crystal, space group, system, functional, remark, result
In6Zn2BeTe12, No. 160, -, ML-r²SCAN+rVV10, -, effective mass of a hole (m*h) 0.7 m_e
SnSb4SiO13B2, No. 1, -, ML-HSE06 hybrid DFT, -, static k value 9
a-Sn0.52Zn0.37In0.11O1.575, -, -, ML-r2SCAN meta-GGA, a learned potential made the glass, static dielectric constant ε0 15
PaKTeO6, No. 4, -, ML-r2SCAN meta-GGA, -, ΔHf -2.4 eV per atom
BiSmO4, No. 14, "neutral O vacancy defect, O-rich limit", ML-r²SCAN+rVV10, -, defect formation energy 1.4 eV
amorphous Si86La14 oxide, -, -, ML-r²SCAN+rVV10, a learned potential made the glass, formation energy E_f -3.1 eV per atom
CaBeZn2O4, I-42m, "neutral O vacancy, O-rich", ML-r2SCAN meta-GGA, -, defect formation energy 4.9 eV
Ni8Co8FeMn, No. 164, -, ML-r2SCAN meta-GGA, -, plasma frequency ωp 6.1 eV
ZnAs4, No. 92, (103) facet, ML-r2SCAN meta-GGA, -, ionisation energy 5.0 eV
a-La0.59Si0.37Ti0.04O1.705, -, -, an ML model of a learned potential, -, ρ 5.0 g cm⁻³
LaPO4, No. 63, "(112) facet, from the bulk band edges", ML-HSE06 hybrid DFT, -, ionisation energy 8.4 eV
a-Ti0.51Zn0.49O1.51, -, -, ML-r²SCAN+rVV10, a learned potential made the glass, ρ 4.7 g cm⁻³
Ga2Ag2GeO6, No. 12, -, ML-r2SCAN meta-GGA, without LO-TO splitting, highest optical phonon frequency at Γ 688 1/cm
ScBCO, No. 186, -, ML-r2SCAN meta-GGA, -, CBM effective mass 0.6 m_e
BiSr3NaS3, No. 2, "neutral S vacancy defect, S-rich limit", ML-r2SCAN meta-GGA, -, defect formation energy 4.6 eV
ZnGa2Te4(100) covered by ZnIn2Se4(100), -, -, ML-r²SCAN+rVV10 with HSE06 band edges, -, valence-band edge of ZnIn2Se4 above that of ZnGa2Te4 -0.8 eV